{"compound": "CoRuSi", "space_group": "P-62m", "method": "ML-r2SCAN", "remark": "without LO-TO splitting", "highest-frequency Γ mode without LO–TO splitting [cm-1]": 418}
{"compound": "Cu2S (dicopper sulfide)", "space_group": "Fd-3m, cubic", "method": "ML-r2SCAN", "remark": "without LO-TO splitting", "highest-frequency Γ mode without LO–TO splitting [cm-1]": 418}
{"compound": "Cs2La2Ti3O10", "space_group": "I4/mmm, tetragonal", "method": "ML-r2SCAN", "remark": "without LO-TO splitting", "highest-frequency Γ mode without LO–TO splitting [cm-1]": 821}
{"compound": "GaAsO4", "space_group": "P21/c", "method": "ML-r2SCAN", "remark": "without LO-TO splitting", "highest-frequency Γ mode without LO–TO splitting [cm-1]": 892}
{"compound": "In2Ag6BiSbS6", "space_group": "I-4m2", "method": "ML-r2SCAN+rVV10", "remark": "without LO-TO splitting", "highest-frequency Γ mode without LO–TO splitting [cm-1]": 313}
{"compound": "ordered ScAl1.5In1.5Te3S3", "space_group": "P21, monoclinic", "method": "ML-r2SCAN", "remark": "without LO-TO splitting", "highest-frequency Γ mode without LO–TO splitting [cm-1]": 460}
{"compound": "MgBeTeS", "space_group": "P41212, tetragonal", "method": "ML-HSEsol", "remark": "without LO-TO splitting", "highest-frequency Γ mode without LO–TO splitting [cm-1]": 530}
{"compound": "LiYO2", "space_group": "Pna21", "method": "ML-r2SCAN", "remark": "without LO-TO splitting", "highest-frequency Γ mode without LO–TO splitting [cm-1]": 631}
{"compound": "PIrO4", "space_group": "P3m1, trigonal", "method": "ML-r2SCAN+U", "remark": "without LO-TO splitting", "highest-frequency Γ mode without LO–TO splitting [cm-1]": 1129}
{"compound": "Ca2CoO4", "space_group": "I-42d, tetragonal", "method": "ML-r2SCAN+U", "remark": "without LO-TO splitting", "highest-frequency Γ mode without LO–TO splitting [cm-1]": 710}
{"compound": "Ge3Si13", "space_group": "P1", "method": "ML-r2SCAN", "remark": "without LO-TO splitting", "highest-frequency Γ mode without LO–TO splitting [cm-1]": 506}
{"compound": "Sr2La3Pb3O12F", "space_group": "P63/m, hexagonal", "method": "ML-r2SCAN", "remark": "without LO-TO splitting", "highest-frequency Γ mode without LO–TO splitting [cm-1]": 612}